A machine-learned model estimated all of the following values to approximate the stated functional; they are not calculations or measurements. Some random noise has been added.

For an interstitial Ag atom at the interface between IrSi and Si(110) (remark: an idealized interface), the ML-r2SCAN interfacial segregation energy is -1.7 eV.
The interface segregation energy (lowest-energy interface site minus semiconductor bulk site) that ML-r2SCAN assigns to a single Sc interstitial at the interface that Ge(110) forms with Hf5Si3 (remark: an idealized interface) is -2.7 eV.
Applied to substitutional Si at the interface that Ge(110) forms with Au (remark: an idealized interface), ML-r2SCAN gives the interface segregation energy as -0.2 eV.
In ML-r2SCAN, the segregation energy (negative when the best interface site is more stable than a site inside the semiconductor) associated with P occupying one Si site at the interface that SiGe(100) forms with a-ScTaO4 (remark: an idealized interface; a learned potential made the glass) is -1.05 eV.
ML-r2SCAN segregation energy (minimum dopant energy over interface sites minus its energy within the semiconductor) for the C_i defect at the junction of Mo and SiGe(100) (remark: an idealized interface): -2.1 eV.
What does ML-r2SCAN give for the segregation energy (minimum dopant energy over interface sites minus its energy within the semiconductor) of one Al atom in an interstitial position at the buried interface of TaRh3-covered Si(100) (remark: an idealized interface)? about -2.52 eV.
The segregation energy per atom (most stable interface position minus a position inside the semiconductor) obtained with ML-r2SCAN for the Au_i defect at the interface of Si(111) with an overlayer of TiGe2 (remark: an idealized interface) is -1.9 eV.
Checked the ML-r2SCAN segregation energy (negative when the best interface site is more stable than a site inside the semiconductor) for In at a site normally held by Ge at the buried interface of Ca5Au3 (relaxed from COD 1510483)-covered Ge(111) (remark: an idealized interface) and got -0.8 eV.
Within the ML-r2SCAN approximation, the solute segregation energy (energy with the dopant at its preferred interface site less that with it in the semiconductor) for Ga substituting for Ge at the boundary between Ge(111) and a film of LaPt2 (relaxed from COD 1523578) (remark: an idealized interface) takes the value -0.2 eV.
The short answer is that the ML-r2SCAN segregation energy (negative when the best interface site is more stable than a site inside the semiconductor) for W at an interstitial site at the interface between Mo3Ge and Si(111) (remark: an idealized interface) is about -3.22 eV.
